Estimates, from a fitted model

# ML-estimated band gap E_g [eV]; ML-estimated thermal conductivity λ [W/m·K]
K$_{0.56}$Na$_{3.44}$Nb$_{2}$Sb$_{11}$ 0.71 1.55
Cu$_{2}$ZnSn$_{0.24}$Si$_{0.76}$S$_{4}$ 2.5 2.01
Ba$_{3}$S$_{8}$V$_{2}$ 1.6 0.82
Ag$_{2}$MgPbSe$_{4}$ 1.0 0.64
RbPb$_{0.6}$Sn$_{0.4}$I$_{3}$ 1.5 0.266
Ge$_{4}$Mg$_{2}$O$_{13}$Sc$_{2}$ (P2$_{1}$/m) 5.7 5.9
OSbSe 1.6 1.62
Li$_{0.16}$Ag$_{0.84}$InSe$_{2}$ 1.3 0.77